Q: What does ML-r2SCAN+rVV10 with HSE06 band edges give for Cr on Mg's site in MgHgTe2 (I-42d) (in the growth that favours it most) (remark: further charges may be stable)?
A: The defect formation energy E^f for a mid-gap Fermi level is 0.92 eV.

Q: What does ML-r2SCAN with HSE06 band edges give for La on Ca's site in CaZrGeO5 (P-1) (in the growth that favours it most) (remark: further charges may be stable)?
A: The defect formation energy E^f for a mid-gap Fermi level is -0.57 eV.

Task: estimate the ML model of the study of a defect (r2SCAN+rVV10, against HSE06's band edges) result for F_i in ZrSnO3 (R-3, No. 148) (remark: further charges may be stable).
Answer: defect formation energy at mid-gap under the most favorable growth conditions 0.44 eV

Q: What does ML-r2SCAN with HSE06 band edges give for B_i in BaB2C2 (I4/mcm, No. 140) (Δμ at the growth limit of lowest defect ΔH_f) (remark: further charges may be stable)?
A: The defect formation energy E^f for a mid-gap Fermi level is 2.36 eV.

Q: What does an ML model of the study of a defect (r2SCAN+rVV10, against HSE06's band edges) give for Ni_i in GeSnO3 (R-3, No. 148) (remark: further charges may be stable)?
A: The defect formation energy at mid-gap under the most favorable growth conditions is 2.34 eV.

Task: estimate the ML-r2SCAN with HSE06 band edges result for Cl_i in Ac(OH)2Cl (P2_1/m, No. 11) (Δμ at the growth limit of lowest defect ΔH_f) (remark: further charges may be stable).
Answer: defect formation energy E^f for a mid-gap Fermi level 2.24 eV

Q: What does ML-r2SCAN+rVV10 with HSE06 band edges give for In_Al in InAlP2 (I-42d, No. 122) (Δμ at the growth limit of lowest defect ΔH_f) (remark: further charges may be stable)?
A: The defect formation energy E^f for a mid-gap Fermi level is 0.07 eV.

Task: estimate the ML-r2SCAN with HSE06 band edges result for Ar_i in Sc4C3 (I-43d, No. 220) (Δμ at the growth limit of lowest defect ΔH_f) (remark: further charges may be stable).
Answer: defect formation energy E^f for a mid-gap Fermi level 6.92 eV

Task: estimate the ML-r2SCAN with HSE06 band edges result for Ga_i in YGa7N8 (Cm, No. 8) (Δμ at the growth limit of lowest defect ΔH_f) (remark: further charges may be stable).
Answer: defect formation energy E^f for a mid-gap Fermi level 3.03 eV

Task: estimate the ML-r2SCAN+rVV10 with HSE06 band edges result for Rb_Mn in RbMnSb (P4/nmm, No. 129) (Δμ at the growth limit of lowest defect ΔH_f) (remark: further charges may be stable).
Answer: defect formation energy E^f for a mid-gap Fermi level 1.72 eV

Q: What does ML-r2SCAN+rVV10 with HSE06 band edges give for Br_Se in CdSe (P6_3mc, No. 186) (Δμ at the growth limit of lowest defect ΔH_f) (remark: further charges may be stable)?
A: The defect formation energy E^f for a mid-gap Fermi level is -0.25 eV.

Q: What does an ML model of the study of a defect (r2SCAN, against HSE06's band edges) give for Cu_i in BaSrO2 (R-3m, No. 166) (remark: further charges may be stable)?
A: The defect formation energy at mid-gap under the most favorable growth conditions is 2.29 eV.

Task: estimate the ML-r2SCAN with HSE06 band edges result for V_K in KPO3 (P-1, No. 2) (Δμ at the growth limit of lowest defect ΔH_f) (remark: further charges may be stable).
Answer: defect formation energy E^f for a mid-gap Fermi level -0.49 eV

Q: What does ML-r2SCAN with HSE06 band edges give for interstitial Li in Sr2(SO4)(OLi)2 (C2/c) (in the growth that favours it most) (remark: further charges may be stable)?
A: The defect formation energy E^f for a mid-gap Fermi level is 1.17 eV.

Q: What does ML-r2SCAN with HSE06 band edges give for Pm_Hf in Pm2Hf2O7 (C2/m, No. 12) (Δμ at the growth limit of lowest defect ΔH_f) (remark: further charges may be stable)?
A: The defect formation energy E^f for a mid-gap Fermi level is 0.81 eV.

Task: estimate the ML model of the study of a defect (r2SCAN+rVV10, against HSE06's band edges) result for N_Se in HgZn3Se4 (Pmn2_1, No. 31) (remark: further charges may be stable).
Answer: defect formation energy at mid-gap under the most favorable growth conditions 3.12 eV

Task: estimate the ML-r2SCAN with HSE06 band edges result for Al_Sr in SrAl4Zn2S9 (P2_1, No. 4) (Δμ at the growth limit of lowest defect ΔH_f) (remark: further charges may be stable).
Answer: defect formation energy E^f for a mid-gap Fermi level 1.71 eV

Task: estimate the ML-r2SCAN+rVV10 with HSE06 band edges result for Al_Mg in YMg3Sc3Te2Se7 (Cc, No. 9) (Δμ at the growth limit of lowest defect ΔH_f) (remark: further charges may be stable).
Answer: defect formation energy E^f for a mid-gap Fermi level -0.07 eV

Task: estimate the ML-r2SCAN with HSE06 band edges result for N_Se in ScSe2 (C2/m, No. 12) (Δμ at the growth limit of lowest defect ΔH_f) (remark: further charges may be stable).
Answer: defect formation energy E^f for a mid-gap Fermi level 2.63 eV

Q: What does ML-r2SCAN with HSE06 band edges give for Li_Ca in CaTh4(AsO4)6 (I-4m2, No. 119) (Δμ at the growth limit of lowest defect ΔH_f) (remark: further charges may be stable)?
A: The defect formation energy E^f for a mid-gap Fermi level is 0.35 eV.

Q: What does an ML model of the study of a defect (r2SCAN+rVV10, against HSE06's band edges) give for Cr on Cu's site in CuMgInTe3 (Cm) (remark: further charges may be stable)?
A: The defect formation energy at mid-gap under the most favorable growth conditions is 1.34 eV.

Task: estimate the ML-r2SCAN with HSE06 band edges result for interstitial Sr in SrSe (Fm-3m) (in the growth that favours it most) (remark: further charges may be stable).
Answer: defect formation energy E^f for a mid-gap Fermi level 2.02 eV

Task: estimate the ML-r2SCAN with HSE06 band edges result for O vacancy in GeO2 (C2/c) (in the growth that favours it most) (remark: further charges may be stable).
Answer: defect formation energy E^f for a mid-gap Fermi level 0.48 eV

Q: What does ML-r2SCAN with HSE06 band edges give for Be_Hf in HfSnO3 (R-3, No. 148) (Δμ at the growth limit of lowest defect ΔH_f) (remark: further charges may be stable)?
A: The defect formation energy E^f for a mid-gap Fermi level is 1.19 eV.